Predictions of a model fitted to DFT for materials that may not exist (not first-principles results).

Sc(0001)/PtTe2 monolayer contact
functional: ML-r2SCAN+rVV10 with HSE06 band edges
remark: this method failed a lab check
barrier height Φ_Bn: 1.0 eV

Td-MoTe2/Bi2Se3 monolayer contact
functional: ML-r2SCAN+rVV10 with HSE06 band edges
remark: this method failed a lab check
barrier height Φ_Bn: -0.5 eV

monolayer GaS on Sn(100)
functional: ML-r2SCAN+rVV10 with HSE06 band edges
remark: this method failed a lab check
barrier height Φ_Bn: 0.7 eV

NiSi2(111)/MoSe2 monolayer contact
functional: ML-r2SCAN+rVV10 with HSE06 band edges
remark: this method failed a lab check
barrier height Φ_Bn: 0.7 eV

TaS2/ZrNCl monolayer contact
functional: ML-r2SCAN+rVV10 with HSE06 band edges
remark: this method failed a lab check
barrier height Φ_Bn: 1.5 eV

monolayer BiOCl on PdTe2
functional: ML-r2SCAN+rVV10 with HSE06 band edges
remark: this method failed a lab check
barrier height Φ_Bn: 0.1 eV

IrO2(110)/WS2 monolayer contact
functional: ML-r2SCAN+rVV10 with HSE06 band edges
remark: this method failed a lab check
barrier height Φ_Bn: 1.6 eV

monolayer ZrNCl on Ni(111)
functional: ML-r2SCAN+rVV10 with HSE06 band edges
remark: this method failed a lab check
barrier height Φ_Bn: 0.2 eV